Task: estimate the ML-HSE06 result for škáchaite (CaCoC2O6).
Answer: electronic polarisability 10.0 Å³ per formula unit

Q: What does ML-r2SCAN give for Sc3AuO6 (space group Pbca, no. 61)?
A: The highest longitudinal phonon frequency at gamma is 744 cm-1.

Task: estimate the ML-r2SCAN+U shifted to the HSE06 gap result for Ac5Ba5O14 (space group Cc, no. 9).
Answer: birefringence at 589 nm 0.145

Q: What does ML-r2SCAN give for Ba3Ni2Pd7 (space group R-3m)?
A: The states at Fermi level is 0.379 per eV per atom.

Task: estimate the ML-r2SCAN result for Li3PaO4 (space group C2/m).
Answer: density 5.91 g/cm³

Task: estimate the ML-r2SCAN result for Bi6Ta5Sm2Nd3O29 (space group C2/c, no. 15).
Answer: distance to the next conduction band 0.05 eV

Task: estimate the ML-r2SCAN+rVV10 with HSE06 band edges result for a vanadium atom occupying a Cd lattice site in CdTe (space group P6_3mc, no. 186) (defect formation energy minimized over growth conditions) (remark: further charges may be stable).
Answer: formation energy with Fermi level at valence band top (charge +2) 0.77 eV

Q: What does ML-r2SCAN+rVV10 give for MgTiO3(0001)/Bi2Te2S(0001)?
A: The interface dipole is 0.15 eV.

Q: What does ML-r2SCAN give for Li8Si2As (space group C2/m)?
A: The absorption of a small sphere in water (700 to 1350 nm) is 7.50 μm²/μm³.

Q: What does ML-r2SCAN+rVV10 give for GaAs(100)/ZnAl2Se4(001), coincidence cell 4?
A: The interface dipole is -0.17 eV.

Q: What does ML-r2SCAN give for TlSbSeS (space group P2_1/m, no. 11)?
A: The predicted least direct gap slope with log volume is 2.29 eV.

Q: What does ML-r2SCAN give for AcYTeO6 (space group P-31c)?
A: The electron mass (in the ab plane) is 0.57 m_e.